Estimated by a model fitted to DFT

monoclinic HfO2 [P21/c], Na on Hf's site next to interstitial F | estimated HSE06 | binding energy for Na_Hf(-1) + F_i(0) → Na_Hf–F_i(-1) 1.61 eV
sinoite (Si2N2O), extra Co atom between lattice sites and a single N vacancy side by side | surrogate HSE06 (remark: shallow levels aren't counted) | thermodynamic 0/-1 level above the valence band 4.93 eV
Al2O3 [C2/m], migration of interstitial As, θ-phase, charge 0 | surrogate r2SCAN | energy barrier for diffusion (excluding formation) 0.22 eV
4H-SiC, Ga_Si-K_i pair | estimated HSE06 | association energy for Ga_Si(-1) + K_i(+1) → Ga_Si–K_i(0) 0.68 eV
zinc-blende GaAs, Na on Ga's site next to interstitial Co | surrogate HSE06 | fixed-charge binding energy (q = 0) 0.73 eV
Hf0.5Zr0.5O2 in hafnia's polar orthorhombic form, with Hf and Zr in alternate (001) planes, Si replacing a Zr atom paired with a Li interstitial | ML-HSE06 | fixed-charge binding energy (q = -1) 1.17 eV
wurtzite AlN, Mn occupying one Al site and Ge substituting for Al side by side | estimated HSE06 | binding energy for all-neutral constituents 3.54 eV
cubic CeO2, Te on O's site next to interstitial H | ML-HSE06 (remark: shallow levels aren't counted) | thermodynamic +3/+1 level above the valence band 1.36 eV
germanium, Si_Ge-Cu_i pair | ML-estimated HSE06 | pair binding energy (Si_Ge(0) + Cu_i(+1) → Si_Ge–Cu_i(+1)) 0.04 eV
hexagonal La2O3 [P-3m1], first-neighbour pair formed by a vacancy on the O sublattice and C on the O sublattice | surrogate HSE06 | binding energy with pair and constituents neutral 2.36 eV
WSe2 [P63/mmc], +1 state of B on interstitial sites, bulk 2H | ML-HSE06 | kinetic barrier to long-range diffusion 1.16 eV
bixbyite Y2O3, hafnium replacing an yttrium atom next to phosphorus in place of one yttrium atom | surrogate HSE06 | binding energy, neutral complex from neutral partners 0.92 eV
diamond cubic Si [Fd-3m], W substituting for Si paired with a Ni atom at an interstitial site | ML-estimated HSE06 | binding energy at E_F = mid-gap 0.1 eV
hexagonal BN, complex of a C_N substitution and interstitial Li | ML-predicted HSE06 (remark: shallow levels aren't counted) | +1/0 ionization level above the VBM 0.85 eV
zircon, ZrSiO4, interstitial Sc in charge state +3 | ML-predicted r2SCAN | migration energy 0.53 eV
wurtzite GaN, complex of Cl at a site normally held by N and the Ge-on-Ga substitution at nearest-neighbour separation | ML-HSE06 | binding energy of the complex formed via Cl_N(+2) + Ge_Ga(+1) → Cl_N–Ge_Ga(+3) -1.36 eV